# ML estimates for materials that may not exist (not first-principles results)

A P-on-N substitution in Ca4SiN4 [P21/c, No. 14] was studied in ML-r2SCAN with HSE06 band edges (remark: further charges may be stable), where its transition level ε(1+/0) measured from the VBM equals 0.66 eV. Within ML-r²SCAN, crystalline MoPb on HfSiO4 (remark: a learned potential made the glass) is found to have a rigid work of separation of 0.35 J m⁻². Within ML-r2SCAN+rVV10 with HSE06 band edges, TeO2(110) (P41212) on MgAl2C2(0001) (P-3m1) is found to have a barrier height for holes going from TeO2 to MgAl2C2 of -2.17 eV. Within ML-GGA-PBEsol, a (011) slab of Sr4Ga2O [P21/m, No. 11] is found to have an electron work function of 2.57 eV. Within ML-r2SCAN with HSE06 band edges, a ZrB2/Si(001) stack, with interfacial B (remark: this method failed a lab check) is found to have an n-type SBH of 0.43 eV. Within ML-HSE, HgAl4P4Se [R3m, No. 160] is found to have an estimated E_gap of 1.99 eV. Within ML-r2SCAN+rVV10 with HSE06 band edges, the interface between Ta(110) and sinoite-structured Si2N2O(110) is found to have an n-type SBH of 3.62 eV. Within ML-r²SCAN, Mg3Ga2Se6 [R3, No. 146] is found to have an E_form of -1.09 eV per atom.